Surrogate-model predictions

ML-predicted HSE06 run on β-Ga2O3 in C2/m, #12, complex formed by a Fe-for-Ga substitution and a Sr-for-Ga substitution (remark: shallow levels aren't counted) finished: (+1/0) charge transition level above the VBM = 0.68 eV
ML-HSE06 run on monoclinic ZrO2 in P21/c, #14, complex formed by a Cl-for-O substitution and a Hf-for-Zr substitution (remark: shallow levels aren't counted) finished: (+1/0) charge transition level above the VBM = 4.77 eV
surrogate HSE06 run on wurtzite GaN in P63mc, #186, complex formed by a C-for-Ga substitution and interstitial Li (remark: shallow levels aren't counted) finished: (+1/0) charge transition level above the VBM = 2.9 eV
ML-HSE06 run on m-HfO2, complex formed by a Hf-on-O antisite defect and a Si-for-Hf substitution (remark: shallow levels aren't counted) finished: (0/-1) charge transition level above the VBM = 4.77 eV